compound & symmetry & theory & remark & result \\
\hline
PbTiO3/LaAlO3 on Na0.5Ag0.5Ta0.5Nb0.5O3(001) & - & an ML model of a dielectric-dependent hybrid + spin-orbit coupling & this method failed a lab check & valence-band edge of PbTiO3 above that of LaAlO3 1.12 eV \\
Pd3Ba/a-HfO2 interface & - & ML-r2SCAN meta-GGA & a learned potential made the glass; this method failed a lab check & effective workfunction Φ_eff 3.84 eV \\
triclinic Pt2Pd6Ge & P-1 & ML-r2SCAN meta-GGA & - & plasma energy 3.81 eV \\
film of a-Hf0.9B0.1O1.95 on 4H-SiC & - & ML-r2SCAN with hybrid band edges & a learned potential made the glass; this method failed a lab check & conduction-band edge of Hf0.9B0.1O1.95 above that of 4H-SiC 1.00 eV \\